Estimated by a model fitted to DFT

{"formula": "2H-WSe2", "case": "Si_W-W_i pair", "xc": "ML-predicted HSE", "pair binding energy (> 0 is attractive) for Si_W′′ + W_i^•• -> (Si_W-W_i)^× [eV]": 2.43}
{"formula": "α-Al2O3", "case": "v_O-Li_i pair", "xc": "ML-HSE", "pair binding energy (> 0 is attractive) for neutral defects [eV]": 2.6}
{"formula": "monoclinic HfO2", "sg": "P21/c", "case": "Be on Hf's site next to C on O's site", "xc": "ML-estimated HSE", "pair binding energy (> 0 is attractive) for neutral defects [eV]": 6.41}
{"formula": "wurtzite GaN", "case": "v_Ga-Be_i pair", "xc": "estimated HSE", "pair binding energy (> 0 is attractive) for neutral defects [eV]": 7.86}
{"formula": "wurtzite ZnO", "case": "Ti_Zn-Ti_Zn pair", "xc": "ML-predicted HSE", "pair binding energy (> 0 is attractive) for Ti_Zn^• + Ti_Zn^•• -> (Ti_Zn-Ti_Zn)^••• [eV]": -0.81}
{"formula": "wurtzite AlN", "sg": "P63mc", "case": "Fe_Al-Ga_Al pair", "xc": "ML-estimated HSE", "pair binding energy (> 0 is attractive) for neutral defects [eV]": -0.02}
{"formula": "monoclinic ZrHfO4", "sg": "Pc", "case": "Re_Hf-Re_Hf pair, compositionally ordered alloy", "xc": "ML-HSE", "pair binding energy (> 0 is attractive) for Fermi level at the host's own trapped hole's level [eV]": -4.22}
{"formula": "h-BN", "sg": "P63/mmc", "case": "Al_B-Fe_B pair", "xc": "estimated HSE", "pair binding energy (> 0 is attractive) for Al_B^× + Fe_B′ -> (Al_B-Fe_B)′ [eV]": 0.37}